{"formula": "LaNbO4(001) slab", "sg": "P2/c", "xc": "ML-DFT (r2SCAN)", "surface energy [J/m2]": 0.94}
{"formula": "linnaeite (Co3S4)", "xc": "ML-DFT (r2SCAN)", "remark": "without LO-TO splitting", "top optical phonon [cm-1]": 408}
{"formula": "Ru2B3 on a ZnTe(110) substrate", "xc": "ML-r2SCAN with HSE06 band edges", "remark": "this method failed a lab check", "electron barrier [eV]": 0.95}
{"formula": "Cd2SeTe", "sg": "P-4m2", "xc": "ML-DD-RSH-CAM with spin-orbit coupling", "predicted band gap [eV]": 1.53}
{"formula": "GeI3NaSr3Te4(10-10) slab", "sg": "P6_3", "xc": "ML-DFT (r2SCAN)", "ionization energy [eV]": 5.16}
{"formula": "In(101) on Ti-ended Ti2AlC(0001) (211 MAX structure)", "xc": "ML-r2SCAN+rVV10", "remark": "this method failed a lab check", "work of separation [J/m²]": 3.15}
{"formula": "Ge2SiO6", "sg": "P-421m", "xc": "ML-DFT (r2SCAN)", "mean electron mass [m_e]": 0.36}
{"formula": "Mn2Zn2Te3S", "sg": "C2", "xc": "ML-r2SCAN+rVV10", "mean lattice thermal conductivity with one isotope of each element at 300 K by the Boltzmann equation in r2SCAN [W/(m K)]": 7.1}
{"formula": "MnNd2Pt2", "sg": "C2/m", "xc": "ML-DFT (r2SCAN)", "shear modulus [GPa]": 30.6}
{"formula": "BaSb2Te4", "sg": "Pnma", "case": "neutral vacancy on the Te sublattice (V_Te), Te-rich growth conditions", "xc": "ML-DFT (r2SCAN)", "defect formation energy [eV]": 1.33}
{"formula": "Ba5GaNiGe6", "sg": "P2/m", "case": "Ni and Ge on each other's sites, charge: 0", "xc": "ML-DFT (r2SCAN)", "energy to exchange two nearby atoms [eV]": 1.14}
{"formula": "tetragonal Ba2ZrO4(001)/cubic NaBr(100)", "xc": "ML-r2SCAN+rVV10", "remark": "this method failed a lab check", "work of separation [J/m²]": 0.55}